Estimated by a model fitted to DFT

Within estimated r2SCAN+rVV10, the NbC (001)–Ga (010) interface (remark: this method has passed no lab check, and failed one on pairs that react) is found to have a work of separation of 1.57 J/m².
Within estimated r2SCAN+rVV10, rutile IrO2 (110) grown on ferroelectric orthorhombic ZrO2 (100) (remark: this method failed a lab check: work of separation) is found to have a work of separation of 1.83 J/m².
Within estimated r2SCAN+rVV10, Fm-3m ScN(100) on Fd-3m Si(100) is found to have a work of separation of 1.24 J/m².